YOSb features an ML-estimated Debye temperature θ_D of 270 K.